Crystal	Functional	Remark	Work of separation W<sub>sep</sub> [J/m²]
I41/a CaMoO4(001) on P42/mnm MoO2(001)	ML-r2SCAN+rVV10	this method failed a lab check	1.71
LaOF(100)/Sr<sub>2</sub>Nb<sub>2</sub>O<sub>7</sub>(010) interface	ML-r2SCAN+rVV10	this method failed a lab check	1.09